## In3 Sc2 Se6 Y1 (C2/m), Zr at the Y position (Zr_Y)
ML-hybrid DFT (HSE06) results
remark: further charges may be stable
acceptor ionization energy (0/-1): 0.57 eV

## Ag6 Ba15 Cu2 Sc2 Sm3 (Cmmm), neutral Cu vacancy (V_Cu), Cu-rich
ML-DFT (r2SCAN) results
defect formation enthalpy ΔHf: 0.19 eV